The (001) surface of AuCuSi (space group P21/c) was studied in ML-RPBE, where its DFT (RPBE) adsorption energy for O* equals 0.02 eV.

Within ML-RPBE, the (001) facet of tetragonal Fe8Cr2Hf8Ge15 (space group I4/mmm) is found to have a DFT (RPBE) adsorption energy for H* of -0.40 eV.

Within ML-RPBE, the (001) surface of Rh2Be (space group I4/mcm) is found to have a DFT (RPBE) adsorption energy for C* of 1.19 eV.

The (100) facet of orthorhombic Cu4Se5S (space group Pmmn) was studied in ML-DFT (r2SCAN), where its r2SCAN-calculated oxygen adsorption energy ΔE_O equals 1.71 eV.

Within ML-RPBE, the (11-20) facet of rhombohedral Cu2Ti3RbSi3Sb5 (space group R3) is found to have a DFT (RPBE) adsorption energy for N* of -0.67 eV.

The (001) facet of monoclinic In2Nb4Ta5 (space group C2/m) was studied in an ML model of the study of adsorption in HSE06 (starting from r2SCAN's structures), where its DFT-HSE06 adsorption energy of atomic hydrogen equals -0.23 eV.

The (31-1) facet of monoclinic Zr2La2N3 (space group C2/m) was studied in ML-DFT (r2SCAN), where its DFT-r2SCAN CO adsorption energy equals -2.82 eV.

Within an ML model of the study of adsorption in HSE06 (starting from r2SCAN's structures), the (10-11) facet of hexagonal Ga2Ni (space group P6422) is found to have a DFT-HSE06 adsorption energy of atomic sulfur of -1.02 eV.

The (001) facet of orthorhombic CuPtC4N4 (space group Cmcm) was studied in an ML model of the study of adsorption in HSE06 (starting from r2SCAN+rVV10's structures), where its HSE06 adsorption energy of CO equals -0.05 eV.

Within ML-RPBE, the (100) facet of tetragonal Al8Pr8Sb3Cl (space group I4122) is found to have an OH adsorption energy using the revised PBE functional of Hammer, Hansen and Nørskov of -1.77 eV.

Within ML-DFT (r2SCAN), the (001) surface of Sr2LiMnAlS7 (space group P2/m) is found to have a r2SCAN-calculated nitrogen adsorption energy ΔE_N of 1.39 eV.

Within ML-BEEF-vdW, on RPBE's structures, the (010) surface of Ca3Mn3Ga2 (space group Cmcm) is found to have an E_ads(H) from BEEF-vdW of -0.42 eV.

The (110) facet of tetragonal Pt2PdNi (space group P4/mmm) was studied in ML-RPBE, where its CO adsorption energy using the revised PBE functional of Hammer, Hansen and Nørskov equals -1.46 eV.

The (0001) facet of trigonal Pt15CsS2 (space group P-3) was studied in ML-DFT (r2SCAN), where its r2SCAN-calculated hydrogen adsorption energy ΔE_H equals -0.36 eV.

The (100) facet of monoclinic LuV31C31H (space group C2/m) was studied in ML-RPBE, where its OH adsorption energy using the revised PBE functional of Hammer, Hansen and Nørskov equals -0.19 eV.

Within ML-RPBE, the (111) facet of cubic InPdMg (space group I-43m) is found to have an OH adsorption energy using the revised PBE functional of Hammer, Hansen and Nørskov of -0.79 eV.

Within ML-RPBE, the (100) facet of orthorhombic AcBO3 (space group Pbcn) is found to have a DFT (RPBE) adsorption energy for N* of 2.55 eV.

Within ML-BEEF-vdW, on RPBE's structures, the (312) surface of Ta7Bi (space group Pm-3) is found to have an E_ads(H) from BEEF-vdW of -0.93 eV.

The (105) surface of ScHfSi (space group I4/mmm) was studied in an ML model of the study of adsorption in HSE06+D4 (starting from r2SCAN's structures), where its adsorption energy of hydrogen from HSE06 with the D4 dispersion correction equals -1.31 eV.

The (11-20) facet of hexagonal PtYbP (space group P-6m2) was studied in ML-RPBE, where its DFT (RPBE) adsorption energy for H* equals -0.51 eV.

The (120) surface of SrBa3GeSi (space group Pmn21) was studied in ML-DFT (r2SCAN), where its DFT-r2SCAN H2O adsorption energy equals -0.79 eV.

Within an ML model of the study of adsorption in HSE06 (starting from r2SCAN's structures), the (10-11) facet of trigonal Mg2LaP2 (space group P-3m1) is found to have a DFT-HSE06 adsorption energy of atomic hydrogen of -0.11 eV.

The (001) facet of tetragonal MgErGe (space group I4/mmm) was studied in ML-RPBE, where its DFT (RPBE) adsorption energy for N* equals 0.00 eV.

Within an ML model of the study of adsorption in HSE06 (starting from r2SCAN's structures), the (110) facet of cubic Ag3Sc3Sb4 (space group I-43d) is found to have a DFT-HSE06 adsorption energy of atomic hydrogen of -0.18 eV.

Within ML-RPBE, the (100) facet of cubic AuBiPt (space group P213) is found to have an OH adsorption energy using the revised PBE functional of Hammer, Hansen and Nørskov of 0.69 eV.

The (110) facet of cubic SGa4 (space group Im-3m) was studied in ML-RPBE, where its DFT (RPBE) adsorption energy for N* equals 0.87 eV.

Within ML-RPBE, the (101) facet of tetragonal TiInN2 (space group P4/nmm) is found to have a DFT (RPBE) adsorption energy for H* of -0.40 eV.

Within ML-RPBE, the (111) surface of YAl2Ge (space group P4/mmm) is found to have a DFT (RPBE) adsorption energy for N* of -0.71 eV.

The (112) surface of Pd2NbBi (space group P42/mmc) was studied in ML-RPBE, where its DFT (RPBE) adsorption energy for H* equals -0.41 eV.

The (110) facet of cubic Sn7Ni16Zr6 (space group Fm-3m) was studied in ML-RPBE, where its DFT (RPBE) adsorption energy for Cl* equals -2.32 eV.

Within an ML model of the study of adsorption in HSE06 (starting from r2SCAN+rVV10's structures), the (010) surface of SrCo2Ga3 (space group Cmcm) is found to have a DFT-HSE06 adsorption energy of atomic sulfur of -2.20 eV.

The (201) facet of tetragonal Au4AgMg5 (space group P4/mmm) was studied in ML-RPBE, where its DFT (RPBE) adsorption energy for S* equals -1.16 eV.